Calculated results with some random noise added

Crystal & Symmetry & System & Method & Remark & Result \\
\hline
zinc-blende indium(III) phosphide & - & C$_{\mathrm{P}}$-Se$_{\mathrm{P}}$ pair & approximate HSE06 & - & E$_b$ (positive = bound) for neutral defects 2.25 eV \\
beta-gallia & C2/m, #12 & Ca$_{\mathrm{Ga}}$-V$_{\mathrm{Ga}}$ pair & approximate HSE06 & Ca_Ga–v_Ga(-4) may not be converged; Ca_Ga–v_Ga can rearrange into a lower defect; v_Ga can rearrange into a lower defect & E$_b$ (positive = bound) for n-type limit, E$_F$ = E$_c$ -0.95 eV \\